compound & space group & case & method & remark & result \\
\hline
Cs2MnAuO4 & I-42m & - & ML-r2SCAN & - & shear modulus 11.5 GPa \\
ZnCo$_4$V$_3$ & P4/mmm & - & ML-r2SCAN & - & plasma frequency 2.80 eV \\
YMn2Ge2 & I4/mmm & - & ML-PBEsol & - & resistivity at 300 K 96 μΩ cm \\
Bi$_{12}$Mn$_4$Ca & Im$\bar{3}$ & - & ML-r2SCAN+rVV10 & - & energy of formation -0.08 eV per atom \\
Th2HfO6 & P2/c & - & ML-r2SCAN & without LO-TO splitting & top optical phonon 691 cm⁻¹ \\
non-crystalline As$_{27}$Sb$_5$Te$_{20}$Se$_{48}$ (at.%) & - & - & ML-r2SCAN+D3 & a learned potential made the glass & estimated gap without tail states 1.34 eV \\
BiK$_3$Te$_3$ & P2$_1$3 & Te$_\text{K}$ center & ML-r2SCAN+rVV10 with HSE06 band edges & further charges may be stable & transition level above valence band (0/-1) 1.18 eV \\
WN on SiGe(110) & - & - & ML-r2SCAN & - & interface energy -1.16 J/m² \\
Sc3As2P & P-3m1 & (20-21) surface & ML-r2SCAN+rVV10 & - & work function 4.34 eV \\
P6$_3$/mmc TlInS$_2$ (0001) covered by P4/mbm V$_3$B$_2$ (100) & - & - & ML-r2SCAN+rVV10 with HSE06 band edges & this method failed a lab check & electron barrier -0.25 eV \\
Ag2TaSbO6 & R-3 & (0001) surface & ML-r2SCAN & - & ionization potential 5.49 eV \\
Ca$_3$SiO$_5$ & P1 & evaluated at temperature T = 300 K & ML-r2SCAN & - & isotopically pure lattice thermal conductivity 2.48 W/(m K) \\